Estimated by a model fitted to DFT

ML-r2SCAN+rVV10 gives a tetragonal NbPd3(112)/hexagonal BaAg5(11-21) junction a work of interfacial separation of 2.47 J/m^2.
ML-r2SCAN+rVV10 predicts that a cubic RuSe2(100)/tetragonal GeO2(110) junction has a work of interfacial separation of 0.92 J/m^2.
ML-r2SCAN+rVV10 predicts that a Cu3Au-type VIr3(100)/cubic CdS(100) junction (remark: this method failed a lab check: work of separation) has a work of interfacial separation of 3.07 J/m^2.
ML-r2SCAN+rVV10 gives a body-centered cubic Na(100)/monoclinic MgGeO3(110) junction (remark: this method failed a lab check: work of separation) a work of interfacial separation of 0.67 J/m^2.
ML-r2SCAN+rVV10 predicts that a cubic Nb3Sn(100)/hexagonal YSi2(10-11) junction has a work of interfacial separation of 3.07 J/m^2.
ML-r2SCAN+rVV10 gives a layered perovskite Ca3Ti2O7(100)/tetragonal BaO2(001) junction a work of interfacial separation of 1.32 J/m^2.
ML-r2SCAN+rVV10 gives Pm-3m Ni3Si(111) on Im-3m Li(100) a work of interfacial separation of 2.05 J/m^2.
ML-r2SCAN+rVV10 predicts that a TaN(10-10) [P-62m]/orthorhombic IrSi(101) junction has a work of interfacial separation of 3.76 J/m^2.